Si0.65625Ge0.34375/Ge heterostructure, strained to GaAs (001) by ML-HSE06 + spin-orbit coupling -> estimated first layer's gap 0.78 eV